Machine-learning estimates, not calculations

According to ML-predicted HSE06, a nearest-neighbor pair of a carbon interstitial and a V_Zn vacancy in zinc-blende ZnS [F-43m] has an energy gain upon v_Zn(-2) + C_i(+2) → v_Zn–C_i(0) of 3.91 eV.
At the estimated r2SCAN level, Ga on the Au site paired with a Au vacancy in fcc Au shows a rate-limiting migration barrier of 0.62 eV.
According to ML-predicted HSE06, C-site Te with an adjacent C vacancy with charge -2 in C [Fd-3m] (diamond-cubic) has a rate-limiting migration barrier of 9.98 eV.
At the ML-estimated HSE06 level, a single Sn atom replacing Al as a nearest neighbour of N occupying one O site in θ-Al2O3 [C2/m] shows a neutral binding energy of 4.02 eV.
According to ML-predicted HSE06, a vacancy on the nitrogen site paired with a Ga_i interstitial in wurtzite GaN [P63mc] (remark: shallow levels aren't counted) has a +3/+2 ionization level above the VBM of 1.19 eV.
According to ML-HSE06, a vacant Ge site and Cl occupying one O site on neighbouring sites in tetragonal GeO2 has a pair binding energy at total charge +1 of 2.15 eV.
According to ML-predicted HSE06, Be at an In site paired with a H_i interstitial in bixbyite In2O3 [Ia-3] has a binding energy with pair and constituents neutral of 2.57 eV.
According to ML-predicted HSE06, Sb on Si's site next to interstitial vanadium (V, which isn't a vacancy) in diamond cubic Si [Fd-3m] has a binding energy (positive if they attract) (Sb_Si(+1) + vanadium_i(0) + e⁻ → Sb_Si–vanadium_i(0)) of 0.34 eV.
At the surrogate HSE06 level, the nearest-neighbour configuration of O occupying one As site and substitutional Na on the Ga site in ZB GaAs (remark: shallow levels aren't counted) shows a ε(0/-1) referenced to the valence band edge of 0.08 eV.
At the ML-predicted HSE06 level, Fe at a site normally held by Al paired with the Li-on-Al substitution at nearest-neighbour distance in wurtzite AlN [P63mc] shows a binding energy for E_F pinned at the conduction band's bottom of -1.01 eV.
According to surrogate HSE06, interstitial Li beside Na on the Ga site in β-Ga2O3 [C2/m] (remark: shallow levels aren't counted) has a ε(+1/0) − E_V of 0.83 eV.
According to surrogate HSE06, an interstitial Cu atom and F at an interstitial site side by side in 4H-SiC [P63mc] (remark: shallow levels aren't counted) has a transition level above valence band (0/-2) of 3.13 eV.
At the ML-estimated HSE06 level, interstitial Mn paired with a single Lu atom replacing Hf at nearest-neighbour distance in monoclinic HfO2 (remark: shallow levels aren't counted) shows a +3/+2 charge-state transition energy above the VBM of 1.69 eV.
At the estimated HSE06 level, Na at an interstitial site with the Sr-on-Hf substitution as its nearest neighbour in Hf0.5Zr0.5O2 in hafnia's polar orthorhombic form, with Hf and Zr in alternate (001) planes shows a reaction energy gain for Sr_Hf(-2) + Na_i(-1) → Sr_Hf–Na_i(-3) of 0.26 eV.
According to ML-predicted HSE06, Ag on the Si sublattice directly beside P occupying one Si site in zircon, ZrSiO4 has a binding energy for E_F pinned at the valence band's top of 0 eV.
According to ML-estimated HSE06, Ga replacing a Si atom next to Mg at a Si site in beta-Si3N4 [P63/m] has a fixed-charge binding energy (q = -3) of -1.4 eV.
According to ML-estimated HSE06, the 1NN complex of Ba on the Sn sublattice with Lu on the Sn sublattice in rutile SnO2 (remark: shallow levels aren't counted) has a thermodynamic charge transition level (+1/0) from the valence band of 0.52 eV.
At the ML-predicted r2SCAN level, vacancy-assisted Ba on C sites (with V_C) in TiC [Fm-3m] (rock-salt) shows an activation energy for migration of 5.06 eV.
According to estimated HSE06, the H_i-K_i complex in B4 ZnO has a binding energy evaluated at the conduction band's bottom of -0.33 eV.
At the ML-predicted HSE06 level, the F_As-Mn_In complex in In0.5Ga0.5As, with In and Ga in alternate (001) planes (the real alloy is mostly random) (remark: shallow levels aren't counted) shows a position of the +1/0 level above the VBM of 0.63 eV.
According to ML-predicted HSE06, one Sn atom in place of a host Si atom immediately neighbouring Se at a site normally held by O in alpha-quartz SiO2 [P3221] has a binding energy (positive if they attract) (Se_O(0) + Sn_Si(0) → Se_O–Sn_Si(0)) of 0.57 eV.
According to ML-HSE06, Pd(i)(+4) in TiO2 [P42/mnm] (rutile) has a migration enthalpy of 1.68 eV.
According to ML-predicted HSE06 hybrid DFT, vanadium in an interstitial position adjacent to arsenic on the boron site in cubic BAs [F-43m] has a binding energy (positive if they attract) (between neutral defects) of 1.02 eV.
At the ML-r2SCAN level, Hf on interstitial sites carrying total charge +2 in Ge [Fd-3m] (diamond-cubic) shows an activation energy for migration of 1.47 eV.